Estimates for ideal, clean interfaces

Q: What does ML-r2SCAN+rVV10 give for rhombohedral SrNiF<sub>6</sub> (11-20) covered by tetragonal Ni<sub>3</sub>P (110) (remark: this method failed a lab check: work of separation)?
A: The work of separation is 1.57 J/m².

Q: What does ML-r2SCAN+rVV10 give for F-43m CdTe(110) on I-42d AgInS2(110)?
A: The work of separation is 0.43 J/m².

Q: What does ML-r2SCAN+rVV10 give for rhombohedral ZrCl<sub>2</sub> (0001) covered by cubic TbAs (100) (remark: this method failed a lab check: work of separation)?
A: The work of separation is 0.34 J/m².

Task: estimate the ML-r2SCAN+rVV10 result for cubic LiBr (100) covered by trigonal Ta<sub>2</sub>N (10-10) (remark: this method failed a lab check: work of separation).
Answer: work of separation 0.8 J/m²

Task: estimate the ML-r2SCAN+rVV10 result for trigonal CaMg<sub>2</sub>As<sub>2</sub> (10-11) covered by monoclinic HfO<sub>2</sub> (10-1).
Answer: work of separation 1.31 J/m²

Task: estimate the ML-r2SCAN+rVV10 result for cubic Rb<sub>2</sub>Te (111) covered by orthorhombic RuAs<sub>2</sub> (001).
Answer: work of separation 0.58 J/m²

Q: What does ML-r2SCAN+rVV10 give for orthorhombic BaB<sub>2</sub>Se<sub>6</sub> (001) covered by hexagonal PtSn (10-11) (remark: this method failed a lab check: work of separation)?
A: The work of separation is 0.9 J/m².

Task: estimate the ML-r2SCAN+rVV10 result for orthorhombic SiSe<sub>2</sub> (100) covered by tetragonal KAgO (101).
Answer: work of separation 0.31 J/m²

Q: What does ML-r2SCAN+rVV10 give for tetragonal BaTe<sub>3</sub> (001) covered by cubic Mo (110) (remark: this method failed a lab check: work of separation)?
A: The work of separation is 2.38 J/m².

Task: estimate the ML-r2SCAN+rVV10 result for rhombohedral BiI<sub>3</sub> (0001) covered by cubic Co (111) (remark: this method failed a lab check: work of separation).
Answer: work of separation 0.96 J/m²

Q: What does ML-r2SCAN+rVV10 give for orthorhombic CaZrO<sub>3</sub> (001) covered by cubic Ca (110) (remark: this method failed a lab check: work of separation)?
A: The work of separation is 1.08 J/m².

Task: estimate the ML-r2SCAN+rVV10 result for trigonal La<sub>2</sub>O<sub>2</sub>Se (0001) covered by cubic Co<sub>2</sub>FeSi (111) (remark: this method failed a lab check: work of separation).
Answer: work of separation 2.39 J/m²

Q: What does ML-r2SCAN+rVV10 give for LaInO<sub>3</sub> (001) covered by Fe (110) (remark: this method failed a lab check: a work of adhesion's change between two substrates)?
A: The work of separation is 2.15 J/m².

Task: estimate the ML-r2SCAN+rVV10 result for hexagonal YbSi<sub>2</sub> (11-20) covered by orthorhombic PdSi (011).
Answer: work of separation 1.87 J/m²

Q: What does ML-r2SCAN+rVV10 give for Fm-3m Ag(110) on I-42d AgGaS2(101) (remark: this method failed a lab check: work of separation)?
A: The work of separation is 1.25 J/m².

Task: estimate the ML-r2SCAN+rVV10 result for cubic Co (110) covered by rhombohedral Bi<sub>3</sub>Se<sub>4</sub> (0001).
Answer: work of separation 2.2 J/m²